Machine-learning estimates, not calculations

{"compound": "titanium disilicide (010) [Fddd] grown on half-Heusler lithium zinc nitride (110)", "method": "ML-r²SCAN+rVV10", "remark": "this method failed a lab check: work of separation", "ideal work of separation [J/m^2]": 2.02}
{"compound": "orthorhombic strontium hafnate (010) grown on orthorhombic Sr2In2O5 (100)", "method": "ML-r²SCAN+rVV10", "ideal work of separation [J/m^2]": 2.17}
{"compound": "Fm-3m NaBr(100) on Fm-3m SrS(100)", "method": "ML-r²SCAN+rVV10", "ideal work of separation [J/m^2]": 0.74}
{"compound": "tetragonal iron platinum (001) grown on L12 NbRh3 (100)", "method": "ML-r²SCAN+rVV10", "ideal work of separation [J/m^2]": 6.27}
{"compound": "rhombohedral antimony telluride (0001) grown on tetragonal tin dioxide (110)", "method": "ML-r²SCAN+rVV10", "ideal work of separation [J/m^2]": 0.4}
{"compound": "α2-Ti3Al (0001) grown on cubic sodium bromide (110)", "method": "ML-r²SCAN+rVV10", "remark": "this method failed a lab check: work of separation", "ideal work of separation [J/m^2]": 0.79}
{"compound": "tetragonal copper gallium diselenide (110) grown on tetragonal CdZnTe2 (100) [zincblende (110)]", "method": "ML-r²SCAN+rVV10", "ideal work of separation [J/m^2]": 0.2}
{"compound": "cubic carbon (110) grown on chalcopyrite silver gallium telluride (110)", "method": "ML-r²SCAN+rVV10", "ideal work of separation [J/m^2]": 1.68}
{"compound": "FeB-type zirconium monogermanide (010) grown on hexagonal Nb2AlC (0001)", "method": "ML-r²SCAN+rVV10", "ideal work of separation [J/m^2]": 3.76}
{"compound": "orthorhombic germanium selenide (001) grown on CdSb-type zinc monoarsenide (001)", "method": "ML-r²SCAN+rVV10", "ideal work of separation [J/m^2]": 0.44}
{"compound": "orthorhombic ditungsten carbide (010) grown on cubic Mo3Ga (110)", "method": "ML-r²SCAN+rVV10", "ideal work of separation [J/m^2]": 5.82}
{"compound": "cubic iridium (100) grown on CsCl-type YbIn (100)", "method": "ML-r²SCAN+rVV10", "ideal work of separation [J/m^2]": 4.11}
{"compound": "Ca(111) on Nb-ended NbB2(0001) (aluminium diboride structure)", "method": "ML-r²SCAN+rVV10", "remark": "this method has passed no lab check, and failed one on pairs that react", "ideal work of separation [J/m^2]": 2.15}
{"compound": "Cmcm NiB(010) on Pm-3m HoHg(100)", "method": "ML-r²SCAN+rVV10", "ideal work of separation [J/m^2]": 3.11}
{"compound": "cubic HoTl (100) grown on fcc gold (111)", "method": "ML-r²SCAN+rVV10", "ideal work of separation [J/m^2]": 3.2}
{"compound": "cubic vanadium dihydride (110) grown on β-Mo2N (101)", "method": "ML-r²SCAN+rVV10", "ideal work of separation [J/m^2]": 4.01}